formula, symmetry, case, method, remark, result
Sc3RuAl3Ge2, No. 189, -, ML-r2SCAN, -, bulk modulus 112 GPa
Fr2GeOS2, No. 12, -, ML-r2SCAN+rVV10, -, average electron effective mass 0.35 m_e
CaYMg3Ga2Sn2, No. 216, -, ML-r2SCAN, -, plasma frequency ωp 4.28 eV
Zr3Ni6Zn2, No. 229, (111) slab, ML-PBEsol, -, surface energy per unit area 2.15 J/m²
Pd(100) (Fm-3m) on MgCl2(0001) (P-3m1), -, -, ML-r2SCAN+rVV10 with HSE06 band edges, this method failed a lab check, Schottky barrier Φn 2.27 eV
KRbMoS2O2, No. 15, -, ML-r2SCAN+rVV10, -, predicted band-gap energy 2.44 eV
rock-salt GdS, -, (100) slab, ML-PBEsol, -, E_vac − EF 2.41 eV
Co5Pt6Si, No. 164, -, ML-r2SCAN, -, bulk modulus 229 GPa
LuMnO3, No. 178, (10-10) slab, ML-r2SCAN+U, -, surface energy per unit area 1.26 J/m²
Al3Te13, No. 123, -, "ML-r2SCAN, quasi-harmonic to first order", -, direction-averaged linear expansion coefficient αL(300 K) computed with the r2SCAN functional 17.5 ppm/K
Pm-3m LaB6(111) on Fm-3m Ar(110), -, -, ML-r2SCAN+rVV10, this method failed a lab check, ideal work of separation (W_sep) 0.17 J/m²
La in Ni at 600 K, -, -, ML-r2SCAN, -, Gibbs free energy of grain boundary segregation -2.20 eV
GaAl4Sb5, I-4, (210) surface, ML-r2SCAN+rVV10, -, ionization potential 5.03 eV
LaPd3/CdS(0001) Schottky junction, -, -, ML-r2SCAN, -, interfacial energy -0.46 J/m²
BaCdP2O7, No. 2, -, ML-r2SCAN, -, average electron effective mass 0.53 m_e
HfMnSiO6, No. 42, -, ML-r2SCAN+U, -, average electron effective mass 2.21 m_e